Machine-learning estimates, not calculations

compound	functional	remark	work of separation W_sep [J/m²]
LuRh2(111) [Fd-3m]/potassium telluride (111) [Fm-3m] stack	ML-estimated r2SCAN+rVV10	this method failed a lab check: work of separation	0.85
Cmcm ScGe2(010) on I41/amd YSi2(103)	ML-estimated r2SCAN+rVV10	-	1.88
SRO(010) [Pnma]/platinum monogermanide (011) [Pnma] stack	ML-estimated r2SCAN+rVV10	-	1.68
Ti5Si4(101) [P4_12_12]/tin(100) [I4_1/amd] stack	ML-estimated r2SCAN+rVV10	-	2.13
barium(110)–tantalum pentoxide (110) (B-type pentoxide type) interface	ML-estimated r2SCAN+rVV10	this method failed a lab check: a work of adhesion's change between two substrates	1.74
Ag2BaSnSe4(001) [I222]/lanthanum oxide (01-11) [P-3m1] stack	ML-estimated r2SCAN+rVV10	-	0.62
zinc tin antimonide (101) [I-42d]/TbNiSb(110) [F-43m] stack	ML-estimated r2SCAN+rVV10	-	1.36
Cmcm NbB(010) on Pnma SrCO3(101)	ML-estimated r2SCAN+rVV10	this method failed a lab check: work of separation	0.89
yttrium dihydride (111) [Fm-3m]/aluminum diboride (0001) [P6/mmm] stack	ML-estimated r2SCAN+rVV10	-	2.72
niobium tetratelluride (111) [P4/mcc]/gold(100) [Fm-3m] stack	ML-estimated r2SCAN+rVV10	-	1.28
palladium(110) [Fm-3m]/TaNi3(001) [Pmmn] stack	ML-estimated r2SCAN+rVV10	-	3.88
tungsten diboride (10-12) [P6_3/mmc]/Gd2BiO2(101) [I4/mmm] stack	ML-estimated r2SCAN+rVV10	-	1.74
Fm-3m PaN(111) on Fd-3m TiW(110) [bcc (110)]	ML-estimated r2SCAN+rVV10	-	3.79
Pd7Se2(001) [P2_1/c]/YMg(100) [Pm-3m] stack	ML-estimated r2SCAN+rVV10	-	4.82
tin(100) [I4_1/amd]/calcium selenide (100) [Fm-3m] stack	ML-estimated r2SCAN+rVV10	this method failed a lab check: work of separation	0.45
hafnium(10-11) [P6_3/mmc]/zirconium nitride (100) [Fm-3m] stack	ML-estimated r2SCAN+rVV10	-	3.15